Learned estimates of DFT results for materials that may not exist

When the (10-11) surface of Cu2P2PbS9 (R-3m) is calculated with ML-r²SCAN+rVV10, the surface energy is 0.20 J/m^2.